ML-HSE06 gives H_i in cubic MgTe [F-43m, cubic] (remark: further charges may be stable) a (+1/0) donor level above the valence band of 1.56 eV.

ML-r²SCAN with HSE06 band edges predicts that Ti_Te in trigonal O6TeTiZn [P312, trigonal] (remark: further charges may be stable) has a (+1/0) donor level above the valence band of 0.93 eV.

ML-HSE06 predicts that F on Se's site in Zn4SeS3 [P-43m] (remark: further charges may be stable) has a (+1/0) donor level above the valence band of 2.48 eV.

ML-r²SCAN with HSE06 band edges predicts that V_Mg in tetragonal CaGe2MgP4 [I-4, tetragonal] (remark: further charges may be stable) has a (+1/0) donor level above the valence band of 0.42 eV.

ML-r²SCAN with HSE06 band edges gives F on O's site in Si5O(PO4)6 [R-3] (remark: further charges may be stable) a (+1/0) donor level above the valence band of 4.92 eV.

ML-DD-RSH-CAM predicts that K vacancy in KNaGeF6 [Pnma] (remark: further charges may be stable) has a (+1/0) donor level above the valence band of 2.49 eV.

ML-HSE06 predicts that Si_Ga in rhombohedral Ga3O7P [R3m, rhombohedral] (remark: further charges may be stable) has a (+1/0) donor level above the valence band of 5.51 eV.

ML-r²SCAN+rVV10 with HSE06 band edges predicts that La_Ba in trigonal As2BaCa2 [P-3m1, trigonal] (remark: further charges may be stable) has a (+1/0) donor level above the valence band of 2.03 eV.